Machine-learning estimates, not calculations

{"formula": "monoclinic hafnium oxide", "sg": "P21/c", "case": "F-Cu pair (F_{O}–Cu_{i})", "xc": "surrogate HSE06", "remark": "shallow levels aren't counted", "transition level ε(0/2-) measured from the VBM [eV]": 5.37}